# ML estimates for possibly hypothetical materials (not calculations)

We ran ML-r²SCAN on YCo₄Ge₂ in P4₂/mnm and found that its interband ε2 (1.5 eV) is 27.9.